* CsPdSe2 (C2/c): ML-r2SCAN+rVV10 shifted to the HSE06 gap predicted onset above band gap 0.18 eV
* Sr-hardystonite (Sr2ZnSi2O7): ML-r2SCAN shifted to the HSE06 gap predicted onset above band gap 0.60 eV
* Br8 Mn1 Sb2 V1 (P1, #1): ML-r2SCAN+U shifted to the HSE06 gap predicted onset above band gap 0.12 eV
* Cd5SiO4Cl6 (C2/m): ML-r2SCAN shifted to the HSE06 gap predicted onset above band gap 0.58 eV
* C5H6OS (P21/c, #14): ML-r2SCAN shifted to the HSE06 gap predicted onset above band gap 0.07 eV
* Ag3AsS3 (C2/c): ML-r2SCAN shifted to the HSE06 gap predicted onset above band gap 0.27 eV
* ordered Cs0.5Rb1.5HfAl2O6 (P21/c, #14): ML-r2SCAN shifted to the HSE06 gap predicted onset above band gap 0.56 eV
* RbTl2GaF6 (R-3m): ML-r2SCAN shifted to the HSE06 gap predicted onset above band gap 0.10 eV
* K3 S8 Y3 Zr1 (P-1, #2): ML-r2SCAN+rVV10 shifted to the HSE06 gap predicted onset above band gap 0.33 eV
* Co2 O7 Ta2 (I41/amd, #141): ML-r2SCAN+U shifted to the HSE06 gap predicted onset above band gap 0.58 eV
* B1 S3 Sn1 (P1, #1): ML-r2SCAN+rVV10 shifted to the HSE06 gap predicted onset above band gap 0.29 eV
* C8H6CdBr2P4 (P-1, #2): ML-r2SCAN+rVV10 shifted to the HSE06 gap predicted onset above band gap 0.12 eV
* C5H13BrAs2O (P21): ML-r2SCAN+rVV10 shifted to the HSE06 gap predicted onset above band gap 0.06 eV
* C9H8N3O5SV (P21/m, #11): ML-r2SCAN+rVV10 shifted to the HSE06 gap predicted onset above band gap 0.05 eV
* Ag1 Cs1 Hf1 S2 Se1 (P21/m, #11): ML-r2SCAN+rVV10 shifted to the HSE06 gap predicted onset above band gap 0.65 eV
* Ba2EuAlO5 (P21): ML-r2SCAN shifted to the HSE06 gap predicted onset above band gap 0.02 eV